Machine-learning estimates, not calculations

When cubic Pd(100)/cubic ZrRh3(110) is calculated with estimated r2SCAN+rVV10, the ideal work of separation (W_sep) is 4.44 J m-2.

We ran estimated r2SCAN+rVV10 on orthorhombic BaPd(010)/orthorhombic FeB(001) and found that its ideal work of separation (W_sep) is 1.31 J m-2.

When cubic YZn(110)/monoclinic InTaO4(010) is calculated with estimated r2SCAN+rVV10 (remark: this method failed a lab check: work of separation), the ideal work of separation (W_sep) is 2.75 J m-2.

When cubic FeSi(110)/cubic K2Se(110) is calculated with estimated r2SCAN+rVV10, the ideal work of separation (W_sep) is 0.87 J m-2.

We ran estimated r2SCAN+rVV10 on cubic ThTe(111)/orthorhombic FeP2(001) (remark: this method failed a lab check: work of separation) and found that its ideal work of separation (W_sep) is 3.64 J m-2.

When TiSi2(001) (Cmcm)/cubic FeCo(110) is calculated with estimated r2SCAN+rVV10, the ideal work of separation (W_sep) is 4.05 J m-2.

When Cmcm Pd3Te2(110) on I4/mmm TaNi2(110) is calculated with estimated r2SCAN+rVV10, the ideal work of separation (W_sep) is 3.13 J m-2.

We ran estimated r2SCAN+rVV10 on P63/mmc Be(0001) on Immm Sr2PdO3(001) (remark: this method failed a lab check: work of separation) and found that its ideal work of separation (W_sep) is 1.14 J m-2.

We ran estimated r2SCAN+rVV10 on hexagonal LaCu2(0001)/cubic Mg2Si(111) (remark: this method failed a lab check: work of separation) and found that its ideal work of separation (W_sep) is 1.97 J m-2.

When tetragonal CoSn2(110)/trigonal SrGeTeO6(11-20) is calculated with estimated r2SCAN+rVV10 (remark: this method failed a lab check: work of separation), the ideal work of separation (W_sep) is 1.67 J m-2.

When cubic CuAu3(110)/cubic TiPtGe(100) is calculated with estimated r2SCAN+rVV10 (remark: this method failed a lab check: work of separation), the ideal work of separation (W_sep) is 2.97 J m-2.

We ran estimated r2SCAN+rVV10 on trigonal BiPO4(10-10)/tetragonal Y2Ge2O7(100) and found that its ideal work of separation (W_sep) is 1.32 J m-2.